ML-DD-r2SCANH with spin-orbit coupling gives La₆Ac₂Ba₆SeO₁₇ (P3̄m1) an estimated VBM–CBM gap of 4.4 eV. ML-GW (G₀W₀@HSE06) gives ZnHg₂S₃ (P3m1) an estimated VBM–CBM gap of 1.1 eV. ML-HSE predicts that Sc₂Ni₂O₇ (Cmce) has an estimated VBM–CBM gap of 1.7 eV. ML-HSE gives Ba10O(VO4)6 (C2/c) an estimated VBM–CBM gap of 4.1 eV. ML-HSE predicts that Zn2HfGeO6 (P42/mcm) has an estimated VBM–CBM gap of 3.9 eV. ML-GW (G₀W₀@r2SCAN) gives Cr₃B₇O₁₃I boracite an estimated VBM–CBM gap of 4.5 eV. ML-HSE predicts that Cs₂C₂O₄ (P2₁/c) has an estimated VBM–CBM gap of 5.8 eV. ML-HSE predicts that Zn₂SbAl₃O₉ (P3̄) has an estimated VBM–CBM gap of 4.6 eV.